Approximate values from a learned model for materials that may not exist (not calculations)

Q: What does ML-r²SCAN give for RhTe2 on AlGaN2(000-1)?
A: The interface energy is 2.0 J/m².

Q: What does ML-r²SCAN give for NbPd3 on N-terminated diamond(111)?
A: The interface energy is 4.9 J/m².

Task: estimate the ML-r²SCAN result for La3Se4/Ga2AsSb(001).
Answer: interface energy 0.5 J/m²

Q: What does ML-r²SCAN give for ScNi2/ZnO(10-10)?
A: The interface energy is -1.9 J/m².

Q: What does ML-r²SCAN give for Co/In2AsP(110)?
A: The interface energy is 1.5 J/m².

Q: What does ML-r²SCAN give for PdCu/3C-SiC(001)?
A: The interface energy is 0.7 J/m².

Q: What does ML-r²SCAN give for TaPd3/GaN(000-1)?
A: The interface energy is 1.5 J/m².

Q: What does ML-r²SCAN give for Nb3Sn/AlAs(110)?
A: The interface energy is 0.9 J/m².

Q: What does ML-r²SCAN give for VN on ZnO(10-10)?
A: The interface energy is 0.2 J/m².

Q: What does ML-r²SCAN give for Nb3Te4 on c-BN(110)?
A: The interface energy is 3.5 J/m².

Q: What does ML-r²SCAN give for YGa/InAlP2(001)?
A: The interface energy is -1.0 J/m².

Task: estimate the ML-r²SCAN result for LaPt5/Cd2SeTe(001).
Answer: interface energy 0.3 J/m²

Q: What does ML-r²SCAN give for Mo3Ge/3C-SiC(001)?
A: The interface energy is 2.3 J/m².

Task: estimate the ML-r²SCAN result for HfB2/CdS(10-10).
Answer: interface energy 0.8 J/m²

Task: estimate the ML-r²SCAN result for Os/β-Ga2O3(010).
Answer: interface energy 3.4 J/m²

Task: estimate the ML-r²SCAN result for Ti3Ir/CdS(10-10).
Answer: interface energy -0.6 J/m²